Task: estimate the ML-r2SCAN shifted to the HSE06 gap with spin–orbit coupling result for tetragonal BaHAt in P4/nmm, #129.
Answer: constringence 15.1

Q: What does ML-r²SCAN give for tetragonal TiW$_2$Pt in P4/nmm, #129?
A: The magnetization M is 0.000 μB/atom.